Estimated by a model fitted to DFT

α-beryllium oxide, tungsten-molybdenum pair (W_{Be}–Mo_{Be}) | surrogate HSE06 (remark: shallow levels aren't counted) | transition level ε(3+/2+) measured down from the CBM: 6.13 eV
diamond cubic silicon, interstitial vanadium atom adjacent to an interstitial sodium atom | estimated HSE06 (remark: shallow levels aren't counted) | transition level ε(+/0) measured down from the CBM: 0.22 eV
α-quartz GeO2 (P3121), Ga on Ge's site next to P on O's site | surrogate HSE06 (remark: shallow levels aren't counted) | transition level ε(4+/2+) measured down from the CBM: 4.17 eV
2H-aluminum nitride, niobium-calcium pair (Nb_{Al}–Ca_{Al}) | surrogate HSE06 (remark: shallow levels aren't counted) | transition level ε(0/-) measured down from the CBM: 1.19 eV
2H-molybdenum disulfide (P63/mmc, No. 194), copper-zinc pair (Cu_{i}–Zn_{Mo}) | ML-predicted HSE06 (remark: shallow levels aren't counted) | transition level ε(-/2-) measured down from the CBM: 0.72 eV
Si2N2O (Cmc21), As on N's site next to Re on Si's site | ML-estimated HSE06 (remark: shallow levels aren't counted) | transition level ε(3+/2+) measured down from the CBM: 6.15 eV
rock salt magnesium oxide, copper-chromium pair (Cu_{i}–Cr_{i}) | estimated HSE06 (remark: shallow levels aren't counted) | transition level ε(+/-) measured down from the CBM: 0.77 eV